Machine-learning estimates, not calculations

surrogate HSE06 hybrid DFT run on beta-Si3N4 in P63/m, Al on Si's site next to O on N's site finished: E_bind (energy released on pairing) for neutral pair from neutral constituents = 4.84 eV
ML-HSE06 hybrid DFT run on 4H-SiC in P63mc, P on C's site next to Sb on C's site finished: E_bind (energy released on pairing) for EF = Ev + Eg/2 = -0.57 eV
ML-estimated HSE06 hybrid DFT run on molybdenite (MoS2) in P6_3/mmc, No. 194, Sn-Ti pair (Sn(Mo)–Ti(Mo)) finished: E_bind (energy released on pairing) for (Sn(Mo)–Ti(Mo))^{-2} formed from Sn(Mo)^{-1} + Ti(Mo)^{-1} = -0.04 eV
ML-estimated HSE06 hybrid DFT run on β-Ga2O3 in C2/m, Be on Ga's site next to O on Ga's site finished: E_bind (energy released on pairing) for (Be(Ga)–O(Ga))^{+1} formed from Be(Ga)^{0} + O(Ga)^{+1} = 1.14 eV
ML-HSE06 hybrid DFT run on HfZrO4 in Pc, No. 7, In-Li pair (In(Hf)–Li(Zr)), an ordered alloy finished: E_bind (energy released on pairing) for (In(Hf)–Li(Zr))^{0} formed from In(Hf)^{0} + Li(Zr)^{0} = 1.03 eV
ML-predicted HSE06 hybrid DFT run on wurtzite ZnO, Fe-Mo pair (Fe(Zn)–Mo(Zn)) finished: E_bind (energy released on pairing) for (Fe(Zn)–Mo(Zn))^{+4} formed from Fe(Zn)^{+1} + Mo(Zn)^{+3} = -1.16 eV
ML-estimated HSE06 hybrid DFT run on ferroelectric orthorhombic HfO2, Y-O pair (Y(Hf)–O(i)) finished: E_bind (energy released on pairing) for neutral pair from neutral constituents = 0.74 eV
ML-estimated HSE06 hybrid DFT run on α-quartz GeO2 in P3121, C on Ge's site next to interstitial C finished: E_bind (energy released on pairing) for (C(Ge)–C(i))^{0} formed from C(Ge)^{0} + C(i)^{0} = 2.67 eV
surrogate HSE06 hybrid DFT run on InGaZnO4 in P2/m, Ge on Ga's site next to N on O's site, an ordered alloy finished: E_bind (energy released on pairing) for (Ge(Ga)–N(O))^{+5} formed from Ge(Ga)^{+1} + N(O)^{+4} = -1.71 eV
surrogate HSE06 hybrid DFT run on rutile TiO2 in P42/mnm, Na on Ti's site next to Sb on Ti's site finished: E_bind (energy released on pairing) for (Na(Ti)–Sb(Ti))^{-2} formed from Na(Ti)^{-3} + Sb(Ti)^{+1} = 0.19 eV
estimated HSE06 hybrid DFT run on α-quartz SiO2 in P3221, P on O's site next to interstitial Li finished: E_bind (energy released on pairing) for (P(O)–Li(i))^{-2} formed from P(O)^{-1} + Li(i)^{-1} = 0.23 eV
estimated HSE06 hybrid DFT run on ceria (CeO2) in Fm-3m, No. 225, Li-Ni pair (Li(i)–Ni(i)) finished: E_bind (energy released on pairing) for (Li(i)–Ni(i))^{+4} formed from Li(i)^{+1} + Ni(i)^{+3} = -0.16 eV
ML-HSE06 hybrid DFT run on theta-Al2O3 in C2/m, interstitial N next to interstitial Ni finished: E_bind (energy released on pairing) for (N(i)–Ni(i))^{+1} formed from N(i)^{0} + Ni(i)^{+1} = 1.39 eV
ML-HSE06 hybrid DFT run on cubic Y2O3, Be-C pair (Be(Y)–C(O)) finished: E_bind (energy released on pairing) for (Be(Y)–C(O))^{-1} formed from Be(Y)^{-1} + C(O)^{0} = 1.4 eV
ML-predicted HSE06 hybrid DFT run on zinc-blende GaP in F-43m, As on Ga's site next to Cl on P's site finished: E_bind (energy released on pairing) for (As(Ga)–Cl(P))^{0} formed from As(Ga)^{0} + Cl(P)^{0} = 1.32 eV
estimated HSE06 hybrid DFT run on monoclinic ZrO2, Mg-Fe pair (Mg(Zr)–Fe(i)) finished: E_bind (energy released on pairing) for (Mg(Zr)–Fe(i))^{-2} formed from Mg(Zr)^{-2} + Fe(i)^{0} = 0.49 eV
ML-estimated HSE06 hybrid DFT run on wurtzite AlN, C-Ge pair (C(Al)–Ge(Al)) finished: E_bind (energy released on pairing) for neutral pair from neutral constituents = 2.18 eV
ML-predicted HSE06 hybrid DFT run on Si-I, Au-K pair (Au(Si)–K(i)) finished: E_bind (energy released on pairing) for (Au(Si)–K(i))^{+1} formed from Au(Si)^{0} + K(i)^{+1} = 0.3 eV
estimated HSE06 hybrid DFT run on zinc-blende InP, As-P pair (As(In)–P(In)) finished: E_bind (energy released on pairing) for (As(In)–P(In))^{+2} formed from As(In)^{0} + P(In)^{+2} = 0.53 eV
surrogate HSE06 hybrid DFT run on α-Ge, P-Li pair (P(Ge)–Li(i)) finished: E_bind (energy released on pairing) for (P(Ge)–Li(i))^{0} formed from P(Ge)^{+1} + Li(i)^{+1} + 2 e⁻ = 0.02 eV
ML-HSE06 hybrid DFT run on zinc-blende GaAs in F-43m, No. 216, P-O pair (P(As)–O(i)) finished: E_bind (energy released on pairing) for (P(As)–O(i))^{0} formed from P(As)^{0} + O(i)^{0} = 0.4 eV
surrogate HSE06 hybrid DFT run on rock-salt MgO, Cu-Li pair (Cu(Mg)–Li(i)) finished: E_bind (energy released on pairing) for (Cu(Mg)–Li(i))^{+2} formed from Cu(Mg)^{+1} + Li(i)^{+1} = -0.19 eV
ML-estimated HSE06 hybrid DFT run on CaF2 in Fm-3m, Na on Ca's site next to interstitial Mn finished: E_bind (energy released on pairing) for neutral pair from neutral constituents = 5.91 eV
ML-estimated HSE06 hybrid DFT run on 2H-WS2 in P6_3/mmc, No. 194, interstitial Na atom adjacent to an interstitial vanadium atom finished: E_bind (energy released on pairing) for (Na(i)–vanadium(i))^{+1} formed from Na(i)^{+1} + vanadium(i)^{0} = 0.19 eV
ML-estimated HSE06 hybrid DFT run on α-GaN, Ag-F pair (Ag(Ga)–F(i)) finished: E_bind (energy released on pairing) for (Ag(Ga)–F(i))^{+1} formed from Ag(Ga)^{0} + F(i)^{+1} = 0.72 eV
estimated HSE06 hybrid DFT run on rhombohedral LaAlO3, C-Ga pair (C(Al)–Ga(Al)) finished: E_bind (energy released on pairing) for EF = Ev + Eg/2 = 0.12 eV
estimated HSE06 hybrid DFT run on HfSiO4 in I41/amd, Al on Si's site next to Y on Si's site finished: E_bind (energy released on pairing) for (Al(Si)–Y(Si))^{0} formed from Al(Si)^{0} + Y(Si)^{0} = 0.62 eV
estimated HSE06 hybrid DFT run on A-La2O3, Zr replacing La adjacent to an interstitial vanadium atom finished: E_bind (energy released on pairing) for (Zr(La)–vanadium(i))^{+3} formed from Zr(La)^{+1} + vanadium(i)^{+2} = 0.35 eV
ML-estimated HSE06 hybrid DFT run on zinc-blende GaSb in F-43m, No. 216, Y-Mn pair (Y(Ga)–Mn(i)) finished: E_bind (energy released on pairing) for (Y(Ga)–Mn(i))^{0} formed from Y(Ga)^{0} + Mn(i)^{0} = 0.2 eV
ML-HSE06 hybrid DFT run on Si2N2O in Cmc2_1, No. 36, O-Y pair (O(N)–Y(Si)) finished: E_bind (energy released on pairing) for neutral pair from neutral constituents = 5.59 eV